ML-DFT-r2SCAN predicts that AgIO3 (R3c) has a static dielectric constant of 11.4.
ML-r2SCAN+D4 predicts that Sc2MnCr2CoO8 (Cm) has a static dielectric constant of 13.6.
ML-r2SCAN+U and HSE06 gives V<sub>3</sub>Tl<sub>2</sub>O<sub>8</sub> (P4bm, no. 100) a static dielectric constant of 14.0.
ML-DFT-r2SCAN predicts that Y<sub>2</sub>Sr<sub>2</sub>O<sub>2</sub>S<sub>3</sub> (C2/m, no. 12) has a static dielectric constant of 12.7.
ML-r2SCAN and r2SCAN+rVV10 predicts that GaCdSbSe (R3m, no. 160) has a static dielectric constant of 12.9.
ML-DFT-r2SCAN gives Sr4Hf3O10 (Cmce) a static dielectric constant of 30.2.
ML-r2SCAN and HSE06 gives AgSrF<sub>6</sub> (Aea2, no. 41) a static dielectric constant of 8.7.
ML-DFT-r2SCAN gives ScZn<sub>4</sub>KO<sub>6</sub> (R-3m, no. 166) a static dielectric constant of 11.3.
ML-PBEsol+U predicts that inverse spinel Al<sub>2</sub>NiO<sub>4</sub> (Imma, no. 74) has a static dielectric constant of 9.0.
ML-DFT-r2SCAN gives InRh<sub>3</sub>O<sub>6</sub> (Cmc2<sub>1</sub>, no. 36) a static dielectric constant of 18.1.
ML-HSEsol predicts that Na<sub>3</sub>SbO<sub>4</sub> (I-43m, no. 217) has a static dielectric constant of 9.1.
ML-DFT-r2SCAN predicts that Bi<sub>3</sub>Be<sub>4</sub>YO<sub>10</sub> (R-3m, no. 166) has a static dielectric constant of 22.5.
ML-DFT-r2SCAN predicts that ScAsO<sub>4</sub> (I4<sub>1</sub>md, no. 109) has a static dielectric constant of 28.8.
ML-DFT-r2SCAN gives Ta<sub>2</sub>MgO<sub>6</sub> (Pbcn, no. 60) a static dielectric constant of 19.2.
ML-r2SCAN and r2SCAN+rVV10 predicts that Bi<sub>5</sub>CuS<sub>8</sub> (F-43m, no. 216) has a static dielectric constant of 28.9.
ML-DFT-HSE06 predicts that PdAlPaO6 (P312) has a static dielectric constant of 17.9.